At the ML-r2SCAN+rVV10 level, hexagonal Ta4AlC3(0001)/hexagonal InN(10-10) (remark: this method failed a lab check) shows a work of interfacial separation of 3.60 J/m².